All results below come from a machine-learned surrogate that estimates what the named method would give; none is a calculation or measurement. Some random noise has been added.

Entry for the interface between Ga(010) and TiO2(110) (rutile structure) containing 4.4 atoms/nm² of P (remark: not checked against measurements): surrogate DFT (r2SCAN) interfacial work of separation = about 0.53 J/m².
The entry for Ni2B(112) (CuAl2 type) covered first with an amount of O equivalent to 1.10 ML and then with Au(001) (remark: not checked against measurements) records the surrogate DFT (r2SCAN) relaxed work of separation (impurity left on the energetically preferred surface) as about 0.3 J/m².
When the Na(110)/LaAlO3(11-20) (rhombohedral perovskite type) junction incorporating S impurities at 6.2e14 cm⁻² (remark: this method failed a lab check: a work of adhesion's change between two substrates) is treated with surrogate r2SCAN+rVV10, the relaxed separation work (lower of the values for leaving the impurity on the film or on the substrate) is about 0.87 J/m².
For the relaxed work of separation for MgGa2O4(001) (spinel type) covered first with Mg at 0.29 monolayer coverage and then with Co(0001) (remark: not checked against measurements), the surrogate DFT (r2SCAN) value is 1.8 J/m².
For Ge substituting for Si where a-Zr0.9Al0.1O1.95 meets Si(001) (remark: an idealized interface; a learned potential made the glass), the best-site segregation energy at the surrogate DFT (r2SCAN) level of theory is -0.1 eV.
With the surrogate hybrid DFT (HSE06) functional, the E$_{b}$ (positive means attraction) for neutral pair from neutral constituents for Mn in an interstitial position adjacent to Ru in an interstitial position in 4H-SiC works out to 2.2 eV.
The impurity-modified work of separation obtained with surrogate DFT (r2SCAN) for TiN(001)/MoB(112) (α-MoB type) with F at an areal density of 5.2 nm^-2 between film and substrate (remark: not checked against measurements) is 0.30 J/m².
At the surrogate DFT (r2SCAN) level, the interface segregation energy (referenced to the dopant inside the semiconductor, negative if the best interface site attracts it) for Cl at an interstitial site at an interface site in the MoNi4/Ge(001) stack (remark: an idealized interface) is -2.44 eV.
Density functional theory with surrogate DFT (r2SCAN) puts the relaxed work of separation (impurity left on the energetically preferred surface) for an interface holding C at 6.8 atoms per nm² between Sn(100) and Li2O(111) (antifluorite type) (remark: not checked against measurements) at 0.18 J/m².
Property: binding energy Eb (positive = bound) for neutral pair from neutral constituents; system: a W vacancy complexed with a Cd dopant on a W site in 2H-WSe2 (P6_3/mmc); surrogate hybrid DFT (HSE06) value: about 0.76 eV.
Next is a vacancy whose nearest neighbours include three Te in diamond-cubic Ge after capturing interstitial Mo, where surrogate hybrid DFT (HSE06) puts the interstitial binding energy (relative to the existing neutral cluster and a distant neutral interstitial, positive if bound) at about 1.64 eV.
We report the surrogate r2SCAN+rVV10 relaxed work of separation (cost per unit area of detaching the film, with the impurity on the more favourable face) for an interface holding B at 13.0 atoms per nm² between TiAl(101) and CaZrO3(001) (orthorhombic perovskite type) (remark: this method failed a lab check: a work of adhesion's change between two substrates) as about 1.83 J/m².
Method: surrogate hybrid DFT (HSE06); property: trapping energy (energy released when the neutral cluster binds one more neutral interstitial); structure: the defect in Si made by adding C at an interstitial site to the vacancy-centred Ga2V cluster; value: about 5.69 eV.
